Machine-learning estimates, not calculations

## R-3c LaAlO3(01-12)/Fm-3m MgS(100) stack
ML-estimated r²SCAN+rVV10 results
work of separation W_sep: 1.1 J/m^2

## Pm-3m LuPd(110)/Fd-3m YNi2(100) stack
ML-estimated r²SCAN+rVV10 results
work of separation W_sep: 2.9 J/m^2

## C2/m TiO(20-1)/P63/mmc Zr2InN(0001) stack
ML-estimated r²SCAN+rVV10 results
work of separation W_sep: 2.8 J/m^2

## Pm-3m FeRh(110)/P2/c ScTaO4(110) stack
ML-estimated r²SCAN+rVV10 results
remark: this method failed a lab check: work of separation
work of separation W_sep: 1.4 J/m^2

## Fm-3m CaF2(111)/Cmcm La3TaO7(110) stack
ML-estimated r²SCAN+rVV10 results
work of separation W_sep: 0.8 J/m^2

## Pbam Ru5Si3(110)/Fm-3m HoS(100) stack
ML-estimated r²SCAN+rVV10 results
work of separation W_sep: 2.6 J/m^2

## I4/mmm SrGa4(112)/Fm-3m CaSe(100) stack
ML-estimated r²SCAN+rVV10 results
remark: this method failed a lab check: work of separation
work of separation W_sep: 0.7 J/m^2

## P4/mbm Hf3Si2(100)/I4/mcm Fe2B(001) stack
ML-estimated r²SCAN+rVV10 results
work of separation W_sep: 4.3 J/m^2

## Pm-3m PaIr3(100) on C2/m Al2O3(100)
ML-estimated r²SCAN+rVV10 results
remark: this method failed a lab check: work of separation
work of separation W_sep: 1 J/m^2

## P-3m1 Sb2Te(0001)/I41/amd BaCu2O2(100) stack
ML-estimated r²SCAN+rVV10 results
remark: this method failed a lab check: work of separation
work of separation W_sep: 0.6 J/m^2

## P63/mmc V2GaC(0001)/Fm-3m CoSi2(110) stack
ML-estimated r²SCAN+rVV10 results
work of separation W_sep: 4.9 J/m^2

## Fm-3m NiSi2(111) on Pnma IrSi(101)
ML-estimated r²SCAN+rVV10 results
work of separation W_sep: 2.7 J/m^2

## Fm-3m NdSe(100)/P-31c Ti6O(0001) stack
ML-estimated r²SCAN+rVV10 results
work of separation W_sep: 2.2 J/m^2

## P4/mbm YB4(001)/Pm-3m K3OI(100) stack
ML-estimated r²SCAN+rVV10 results
remark: this method failed a lab check: work of separation
work of separation W_sep: 3.5 J/m^2

## Pm-3m TbHg(110)/P-43m Cu3TaS4(110) stack
ML-estimated r²SCAN+rVV10 results
remark: this method failed a lab check: work of separation
work of separation W_sep: 1.9 J/m^2

## Pnma Cr3C(001)/P63/mmc Be(10-11) stack
ML-estimated r²SCAN+rVV10 results
work of separation W_sep: 5 J/m^2

## Pm-3m FeCo(110)/Pm-3m ScRh3(100) stack
ML-estimated r²SCAN+rVV10 results
work of separation W_sep: 4.4 J/m^2

## Cmcm ZrSi(111)/P63/mmc GaSe(0001) stack
ML-estimated r²SCAN+rVV10 results
remark: this method failed a lab check: work of separation
work of separation W_sep: 0.5 J/m^2

## Y2Si2O7(111) covered by Ir(111)
ML-estimated r²SCAN+rVV10 results
remark: this method failed a lab check: a work of adhesion's change between two substrates
work of separation W_sep: 0.9 J/m^2

## Fm-3m K2Pt(111)/Pnma SnS(100) stack
ML-estimated r²SCAN+rVV10 results
work of separation W_sep: 0.5 J/m^2

## Pm-3m Cu3Au(100)/Cmcm Sr3Sn2O7(100) stack
ML-estimated r²SCAN+rVV10 results
remark: this method failed a lab check: work of separation
work of separation W_sep: 1 J/m^2

## P63/mmc Ru(0001) on Imm2 Cu2SnTe3(101)
ML-estimated r²SCAN+rVV10 results
work of separation W_sep: 2.5 J/m^2

## Fm-3m RbBr(110)/R-3c ScBO3(10-11) stack
ML-estimated r²SCAN+rVV10 results
work of separation W_sep: 0.5 J/m^2

## Pm-3m TiRe(100)/Pm-3n Nb3Pt(110) stack
ML-estimated r²SCAN+rVV10 results
work of separation W_sep: 5.5 J/m^2